{"compound": "Co3ScO6", "space_group": "R-3", "system": "(10-11) surface, from the bulk band edges", "method": "ML-r²SCAN", "VBM depth below vacuum [eV]": 6.06}
{"compound": "In0.0625Ga0.9375As0.6875Sb0.3125/Al0.125Ga0.875As0.1875Sb0.8125 heterojunction grown on InP(001)", "method": "ML-HSE06 + spin-orbit coupling", "remark": "this method failed a lab check", "VBO (In0.0625Ga0.9375As0.6875Sb0.3125 − Al0.125Ga0.875As0.1875Sb0.8125) [eV]": -0.31}
{"compound": "amorphous Se-As-Sb (36 at.% As and 18 at.% Sb, balance Se)", "method": "ML-r2SCAN+rVV10", "remark": "a learned potential made the glass", "Young's modulus E [GPa]": 18.3}
{"compound": "amorphous Ta48Al36Ti16 oxide", "method": "ML-r2SCAN+rVV10", "remark": "a learned potential made the glass", "formation energy per atom (E_form) [eV/atom]": -3.12}
{"compound": "SrSm2ThO6", "space_group": "I4/mmm", "method": "ML-r²SCAN", "remark": "without LO-TO splitting", "top zone-centre optical mode [1/cm]": 630}
{"compound": "AlAs (110) (F-43m)/MoS2 (0001) (R3m) heterointerface, fit 2", "method": "ML-r2SCAN+rVV10 with HSE06 band edges", "VBO (AlAs − MoS2) [eV]": -0.13}
{"compound": "Si0.375Ge0.625/Si heterojunction grown on Si0.25Ge0.75(001)", "method": "ML-HSE06 + spin-orbit coupling", "remark": "this method failed a lab check", "CBO (Si − Si0.375Ge0.625) [eV]": -0.57}
{"compound": "TlLaSe2", "space_group": "P63/mmc", "system": "(10-12) surface", "method": "ML-RPBE", "RPBE adsorption energy of H2O [eV]": -0.54}
{"compound": "BiZnO2F", "space_group": "P21/m", "method": "ML-r2SCAN+rVV10", "predicted E_gap [eV]": 3.30}
{"compound": "La2AlCuAs2O2", "space_group": "P-4m2", "system": "T = 300 K", "method": "ML-r²SCAN", "kL (no isotope scattering) [W m⁻¹ K⁻¹]": 5.4}
{"compound": "Fe5Pd7Se8", "space_group": "Pm", "method": "ML-r²SCAN", "Drude plasma energy ħΩ_p [eV]": 1.11}
{"compound": "Sr3InP3", "space_group": "Pnma", "system": "(111) surface", "method": "ML-r²SCAN", "VBM depth below vacuum [eV]": 2.84}
{"compound": "a-HfO2 with a Pb3Ir metal gate", "method": "ML-r²SCAN", "remark": "a learned potential made the glass; this method failed a lab check", "effective work function (EWF) [eV]": 4.13}
{"compound": "Nb5Ru4B", "space_group": "P2/m", "method": "ML-r²SCAN", "remark": "without LO-TO splitting", "top zone-centre optical mode [1/cm]": 485}
{"compound": "Sr2V7O11", "space_group": "C2/m", "method": "ML-r²SCAN", "predicted E_gap [eV]": 0.00}
{"compound": "ScAlTe3", "space_group": "Cmc21", "method": "ML-r²SCAN", "E_form [eV/atom]": -0.99}
{"compound": "amorphous hafnium aluminum niobium oxide (Al/(Hf+Al+Nb) = 0.32, Nb/(Hf+Al+Nb) = 0.1)", "method": "ML-r2SCAN+rVV10", "remark": "a learned potential made the glass", "Young's modulus E [GPa]": 147}
{"compound": "Ag2B2Te7", "space_group": "C2/c", "method": "ML-r²SCAN", "hole effective mass [m₀]": 0.54}
{"compound": "Sc4Zn2InGa", "space_group": "R-3m", "method": "ML-r²SCAN", "electron-phonon resistivity at 300 K [micro-ohm cm]": 36.3}
{"compound": "In0.0625Al0.3125Ga0.625N/AlN heterojunction grown on GaN(10−10)", "method": "ML-HSE06 + spin-orbit coupling", "remark": "this method failed a lab check", "CBO (AlN − In0.0625Al0.3125Ga0.625N) [eV]": 1.06}
{"compound": "Sr6ThO8", "space_group": "P4/nmm", "method": "ML-r2SCAN+U", "predicted E_gap [eV]": 3.81}
{"compound": "β-Al0.25Ga1.75O3/β-Al0.5In0.5GaO3 heterojunction grown on β-AlIn0.25Ga0.75O3(010)", "method": "an ML model of a dielectric-dependent hybrid + spin-orbit coupling", "remark": "this method failed a lab check", "VBO (β-Al0.25Ga1.75O3 − β-Al0.5In0.5GaO3) [eV]": -0.21}
{"compound": "FePt/Si (110) interface", "method": "ML-r²SCAN", "interfacial energy [J m-2]": -0.09}
{"compound": "SrAgAl", "space_group": "Pnnm", "method": "ML-r²SCAN", "E_form [eV/atom]": -0.28}